A fitted model's guesses for known or invented materials (not calculations).

[ML-r²SCAN] VN/GaSb(110) stack: interface energy = 0.9 J/m²
[ML-r²SCAN] LaZn5/GaAs(001) stack: interface energy = 0.0 J/m²
[ML-r²SCAN] YCu2 on GaSb(110): interface energy = -0.6 J/m²
[ML-r²SCAN] VGe2/Ge(110) stack: interface energy = 1.1 J/m²
[ML-r²SCAN] Au3Cu/AlGaN2(0001) stack: interface energy = 1.2 J/m²
[ML-r²SCAN] Sm on ZnO(000-1): interface energy = -7.1 J/m²
[ML-r²SCAN] Zr2Si on ZnO(000-1): interface energy = -4.2 J/m²
[ML-r²SCAN] YH2/ZnO(000-1) stack: interface energy = -5.0 J/m²
[ML-r²SCAN] ErPt3 on β-Ga2O3(100): interface energy = -0.2 J/m²
[ML-r²SCAN] TiGa3/AlGaN2(0001) stack: interface energy = 0.8 J/m²
[ML-r²SCAN] Sc/AlGaSb2(001) stack: interface energy = -1.6 J/m²
[ML-r²SCAN] ZrPd3/ZnSe(001) stack: interface energy = 1.0 J/m²
[ML-r²SCAN] ZrCu5/AlN(10-10) stack: interface energy = 1.6 J/m²
[ML-r²SCAN] Sc on β-Ga2O3(001): interface energy = -6.6 J/m²
[ML-r²SCAN] Ta2Si on CdSe(0001): interface energy = 0.9 J/m²
[ML-r²SCAN] Zr3Ir/Si(110) stack, with In segregated at the interface: interface energy = -0.1 J/m²
[ML-r²SCAN] PtAl2/6H-SiC(0001) stack: interface energy = 1.9 J/m²
[ML-r²SCAN] NbGa3/InAlAs2(110) stack: interface energy = 1.2 J/m²
[ML-r²SCAN] ErS/diamond(111) stack: interface energy = 3.1 J/m²
[ML-r²SCAN] In/c-BN(001) stack: interface energy = 4.7 J/m²
[ML-r²SCAN] PtAl2/ZnTe(110) stack: interface energy = 0.9 J/m²
[ML-r²SCAN] C49-TiSi2/β-Ga2O3(010) stack: interface energy = 0.0 J/m²
[ML-r²SCAN] LaS/SiGe(110) stack: interface energy = 0.9 J/m²
[ML-r²SCAN] Pt3Zn/Ga2AsP(110) stack: interface energy = 0.1 J/m²
[ML-r²SCAN] ReO3/4H-SiC(000-1) stack: interface energy = -3.2 J/m²
[ML-r²SCAN] VPd2/CdSe(10-10) stack: interface energy = 0.7 J/m²
[ML-r²SCAN] WSi2/N-terminated diamond(111) stack: interface energy = 5.1 J/m²
[ML-r²SCAN] TaPt2/CdTe(110) stack: interface energy = 1.2 J/m²
[ML-r²SCAN] RhGa/AlGaN2(0001) stack: interface energy = 1.8 J/m²
[ML-r²SCAN] MoB/Ga2AsSb(001) stack: interface energy = 1.7 J/m²
[ML-r²SCAN] Sc3In/AlGaN2(0001) stack: interface energy = -2.2 J/m²